# Surrogate-model predictions (not simulated directly)

With ML-HSE06, we obtain for Ni on Bi's site in BiIn3S4 (Cc) (remark: further charges may be stable) a (+/0) thermodynamic transition level above the valence band edge of 0.97 eV. Calculations on B$_{O}$ in cubic ordered Mg$_{0.25}$Cd$_{0.75}$O (P-43m, #215) with ML-HSE06 (remark: further charges may be stable) yield a (+/0) thermodynamic transition level above the valence band edge of 1.73 eV. Calculations on F$_{S}$ in rhombohedral YNaS$_{2}$ (R-3m, #166) with ML-r²SCAN+rVV10 with HSE06 band edges (remark: further charges may be stable) yield a (+/0) thermodynamic transition level above the valence band edge of 3.15 eV. Calculations on F$_{Se}$ in orthorhombic HgBaSe$_{2}$ (Pmc2$_{1}$, #26) with ML-r²SCAN+rVV10 with HSE06 band edges (remark: further charges may be stable) yield a (+/0) thermodynamic transition level above the valence band edge of 1.23 eV.